Machine-learning estimates, not calculations

Task: estimate the ML-DFT-HSE06 result for a silver substitutional on gallium neighboring a native nitrogen interstitial in wurtzite gallium(III) nitride (P63mc).
Answer: binding energy (positive if they attract) (Ag_Ga(0) + N_i(+1) → Ag_Ga–N_i(+1)) 2.05 eV

Q: What does ML-predicted DFT-HSE06 give for Mg on Zr's site next to Na on Zr's site in monoclinic ZrO2 (P21/c)?
A: The binding energy (positive if they attract) (Mg_Zr(-2) + Na_Zr(-1) → Mg_Zr–Na_Zr(-3)) is 0.49 eV.

Q: What does ML-predicted DFT-HSE06 give for a molybdenum substitutional on hafnium neighboring a titanium substitutional on hafnium in monoclinic hafnia?
A: The binding energy (positive if they attract) (Mo_Hf(-1) + Ti_Hf(-1) → Mo_Hf–Ti_Hf(-2)) is -0.16 eV.

Task: estimate the ML-DFT-HSE06 result for Sb on Ga's site next to Sc on Zn's site in InGaZnO4 (P2/m) (an ordered alloy).
Answer: binding energy (positive if they attract) (between neutral defects) -0.51 eV

Task: estimate the ML-estimated DFT-HSE06 result for a silicon substitutional on phosphorus neighboring the fluorine interstitial in cubic indium(III) phosphide (F-43m).
Answer: binding energy (positive if they attract) (Fermi level at the conduction band's bottom) -0.22 eV

Q: What does ML-predicted DFT-HSE06 give for a substitutional palladium atom neighboring the copper interstitial in c-silicon?
A: The binding energy (positive if they attract) (Pd_Si(-1) + Cu_i(0) → Pd_Si–Cu_i(-1)) is 1.05 eV.

Task: estimate the ML-predicted DFT-HSE06 result for a carbon substitutional on yttrium neighboring an indium substitutional on yttrium in cubic yttria.
Answer: binding energy (positive if they attract) (C_Y(+3) + In_Y(+1) → C_Y–In_Y(+4)) 0.38 eV

Q: What does ML-DFT-HSE06 give for a gallium substitutional on silicon neighboring the nitrogen interstitial in 4H-silicon carbide?
A: The binding energy (positive if they attract) (Ga_Si(-1) + N_i(+1) → Ga_Si–N_i(0)) is 0.85 eV.

Task: estimate the ML-estimated DFT-HSE06 result for the iron interstitial neighboring the oxygen interstitial in diamond-cubic germanium (Fd-3m).
Answer: binding energy (positive if they attract) (between neutral defects) 0.4 eV

Task: estimate the ML-estimated DFT-HSE06 result for a cadmium substitutional on gallium neighboring a tin substitutional on gallium in beta-gallium(III) oxide (C2/m).
Answer: binding energy (positive if they attract) (Fermi level at mid-gap) 0.45 eV

Q: What does ML-predicted DFT-HSE06 give for an arsenic substitutional on silicon neighboring an oxygen substitutional on nitrogen in β-silicon nitride?
A: The binding energy (positive if they attract) (As_Si(-1) + O_N(+1) → As_Si–O_N(0)) is 2.65 eV.

Task: estimate the estimated DFT-HSE06 result for a silicon vacancy defect neighboring the iron interstitial in low quartz (silicon dioxide).
Answer: binding energy (positive if they attract) (v_Si(-4) + Fe_i(0) → v_Si–Fe_i(-4)) 2.02 eV

Task: estimate the ML-DFT-HSE06 result for Ba on In's site next to Te on As's site in CuAu-I ordered InGaAs2 (P-4m2) (an ordered alloy).
Answer: binding energy (positive if they attract) (Ba_In(-1) + Te_As(+1) → Ba_In–Te_As(0)) 0.4 eV

Task: estimate the ML-estimated DFT-HSE06 result for a calcium substitutional on titanium neighboring a magnesium substitutional on titanium in anatase titania (I41/amd).
Answer: binding energy (positive if they attract) (Ca_Ti(0) + Mg_Ti(-2) → Ca_Ti–Mg_Ti(-2)) 0.44 eV

Q: What does estimated DFT-HSE06 give for a lutetium substitutional on aluminum neighboring a tantalum substitutional on aluminum in corundum (aluminum oxide)?
A: The binding energy (positive if they attract) (between neutral defects) is 0.54 eV.

Q: What does ML-DFT-HSE06 give for Hf on Ge's site next to Zn on Ge's site in α-quartz GeO2 (P3121)?
A: The binding energy (positive if they attract) (Hf_Ge(0) + Zn_Ge(-1) → Hf_Ge–Zn_Ge(-1)) is 0.52 eV.